# Learned estimates of DFT results for possibly hypothetical materials (not calculations)

ML-r2SCAN+rVV10 gives Rb3Ba2HfCl11 (R3) an energy separation between the two highest valence bands of 0.001 eV.
ML-r2SCAN+rVV10 gives Ba3InSe4I (I4/mcm) an energy separation between the two highest valence bands of 0.008 eV.
ML-r2SCAN+rVV10 predicts that KTlSrCl6 (No. 163) has an energy separation between the two highest valence bands of 0.000 eV.
ML-r2SCAN+rVV10 gives Cs3K3MgBr8 (R-3m) an energy separation between the two highest valence bands of 0.001 eV.
ML-r2SCAN+rVV10 gives Si2H7N4SBr (P-1) an energy separation between the two highest valence bands of 0.102 eV.
ML-r2SCAN+rVV10 predicts that CsKRbH3 (No. 22) has an energy separation between the two highest valence bands of 0.110 eV.
ML-r2SCAN+rVV10 predicts that C10H20Br2O8 (No. 7) has an energy separation between the two highest valence bands of 0.000 eV.
ML-r2SCAN+rVV10 predicts that Sc2Be4In2HgTe17 (No. 9) has an energy separation between the two highest valence bands of 0.005 eV.
ML-r2SCAN gives Sr3ZrTi2O9 (No. 15) an energy separation between the two highest valence bands of 0.001 eV.
ML-r2SCAN+rVV10 gives C6H14Cl6N2Pd (R-3m) an energy separation between the two highest valence bands of 0.004 eV.
ML-r2SCAN+rVV10 gives C4H8N2O6U (No. 15) an energy separation between the two highest valence bands of 0.001 eV.
ML-r2SCAN+rVV10 gives C11H11N3O2 (Cc) an energy separation between the two highest valence bands of 0.002 eV.